{"compound": "NaWAsO6", "space_group": "Ima2", "system": "temperature: 300", "method": "ML-DFT (r2SCAN)", "isotropic average of the lattice thermal conductivity tensor at 300 K without isotopic disorder (phonon Boltzmann equation, r2SCAN meta-GGA) [W m⁻¹ K⁻¹]": 2.86}
{"compound": "tetragonal ordered MgSe0.5S0.5", "space_group": "I-42d", "method": "ML-r²SCAN+rVV10", "isotropic average of the lattice thermal conductivity tensor at 300 K without isotopic disorder (phonon Boltzmann equation, r2SCAN meta-GGA) [W m⁻¹ K⁻¹]": 15.0}
{"compound": "RbCdGeAs2", "space_group": "P-1", "system": "at 300 K", "method": "ML-r²SCAN+rVV10", "phonon thermal conductivity of the isotopically pure crystal [W m⁻¹ K⁻¹]": 1.29}
{"compound": "orthorhombic LaSi3As5", "space_group": "Pnma", "system": "calculated at 300 K", "method": "ML-DFT (r2SCAN)", "phonon thermal conductivity of the isotopically pure crystal [W m⁻¹ K⁻¹]": 2.56}
{"compound": "triclinic CsSbSe2S", "space_group": "P-1", "system": "calculated at 300 K", "method": "ML-r²SCAN+rVV10", "phonon thermal conductivity of the isotopically pure crystal [W m⁻¹ K⁻¹]": 0.46}
{"compound": "orthorhombic CaGa2Te2S2", "space_group": "Cccm", "system": "calculated at 300 K", "method": "ML-DFT (r2SCAN)", "phonon thermal conductivity of the isotopically pure crystal [W m⁻¹ K⁻¹]": 1.11}
{"compound": "trigonal nickel palladium oxide (NiPd2O6)", "space_group": "P-31m", "system": "calculated at 300 K", "method": "ML-r²SCAN+U", "phonon thermal conductivity of the isotopically pure crystal [W m⁻¹ K⁻¹]": 67}
{"compound": "triclinic vanadium tantalum oxide (VTaO4)", "space_group": "P-1", "system": "calculated at 300 K", "method": "ML-r²SCAN+U", "phonon thermal conductivity of the isotopically pure crystal [W m⁻¹ K⁻¹]": 10.8}
{"compound": "cubic Mg4B6Te12Se", "space_group": "I-43m", "system": "calculated at 300 K", "method": "ML-DFT (r2SCAN)", "phonon thermal conductivity of the isotopically pure crystal [W m⁻¹ K⁻¹]": 5.3}
{"compound": "hexagonal baria", "space_group": "P63mc", "method": "ML-DFT (r2SCAN)", "isotropic average of the lattice thermal conductivity tensor at 300 K without isotopic disorder (phonon Boltzmann equation, r2SCAN meta-GGA) [W m⁻¹ K⁻¹]": 9.6}
{"compound": "Sr3InCo6SnO14", "space_group": "P3m1", "system": "at 300 K", "method": "ML-DFT (r2SCAN)", "phonon thermal conductivity of the isotopically pure crystal [W m⁻¹ K⁻¹]": 3.7}
{"compound": "rhombohedral ordered ZnTe0.25S0.75", "space_group": "R3m", "system": "calculated at 300 K", "method": "ML-r²SCAN+rVV10", "phonon thermal conductivity of the isotopically pure crystal [W m⁻¹ K⁻¹]": 12.4}